Estimated by a model fitted to DFT

hexagonal boron nitride (0001) on orthorhombic scandium(III) selenide (001)
functional: surrogate r2SCAN+rVV10
work of separation: 0.28 J m⁻²

α-Pt2Si(112) on trigonal lanthanum oxide (01-11)
functional: surrogate r2SCAN+rVV10
remark: this method failed a lab check: work of separation
work of separation: 1.14 J m⁻²

cubic Sc3InN(100) on cubic lanthanum tristannide (100)
functional: surrogate r2SCAN+rVV10
work of separation: 2.12 J m⁻²

trigonal hafnium ditelluride (0001) on C15 MgCu2(110)
functional: surrogate r2SCAN+rVV10
work of separation: 1.15 J m⁻²